Predictions of a model fitted to DFT for real and hypothetical materials (not calculations)

With ML-r2SCAN with HSE06's shift, we obtain for glassy titanium bismuth lead oxide (Ti₀.₅₆Bi₀.₂₂Pb₀.₂₂O₁.₆₇) (remark: a learned potential made the glass; this method failed a lab check) a n (λ = 633 nm) of 2.386.